Machine-learning estimates, not calculations

| compound | space group | case | theory | result |
|---|---|---|---|---|
| 4H-SiC | - | As at the C position complexed with Pt at the C position | surrogate HSE06 hybrid DFT | association energy (energy released on pairing) for p-type limit, E$_F$ = E$_v$ -0.84 eV |
| cubic Cu$_2$O | Pn$\bar{3}$m, No. 224 | F at the O position complexed with Zn at the Cu position | ML-HSE06 hybrid DFT | association energy (energy released on pairing) for p-type limit, E$_F$ = E$_v$ -0.55 eV |
| alpha-Al2O3 | R-3c | Ba on Al's site next to a vacancy of Al | ML-estimated HSE06 hybrid DFT | association energy (energy released on pairing) for neutral pair from neutral constituents 3.03 eV |
| baddeleyite-type HfO$_2$ | - | F at the O position complexed with Mn at the Hf position | surrogate HSE06 hybrid DFT | association energy (energy released on pairing) for ($\mathrm{F_{O}}$-$\mathrm{Mn_{Hf}}$)$^{2+}$ formed from $\mathrm{F_{O}}^{+}$ + $\mathrm{Mn_{Hf}}^{+}$ -0.11 eV |
| β-Ga2O3 | C2/m | N on O's site next to Sn on Ga's site | surrogate HSE06 hybrid DFT | association energy (energy released on pairing) for ($\mathrm{N_{O}}$-$\mathrm{Sn_{Ga}}$)$^{0}$ formed from $\mathrm{N_{O}}^{-}$ + $\mathrm{Sn_{Ga}}^{+}$ 0.77 eV |
| BN | F-43m | W on B's site next to a vacancy of N | surrogate HSE06 hybrid DFT | association energy (energy released on pairing) for neutral pair from neutral constituents 5.79 eV |
| MgO | - | Fe at the Mg position complexed with a vacancy on the Mg sublattice | ML-estimated HSE06 hybrid DFT | association energy (energy released on pairing) for ($\mathrm{Fe_{Mg}}$-$\mathrm{V_{Mg}}$)$^{0}$ formed from $\mathrm{Fe_{Mg}}^{+}$ + $\mathrm{V_{Mg}}^{-}$ 1.44 eV |
| CuAu-I ordered GaInAs$_2$ | P$\bar{4}$m2, No. 115 | Se at the As position complexed with Cu in an interstitial position, modeled as an ordered alloy | ML-predicted HSE06 hybrid DFT | association energy (energy released on pairing) for ($\mathrm{Se_{As}}$-$\mathrm{Cu_{i}}$)$^{0}$ formed from $\mathrm{Se_{As}}^{+}$ + $\mathrm{Cu_{i}}^{+}$ + 2 e⁻ -0.28 eV |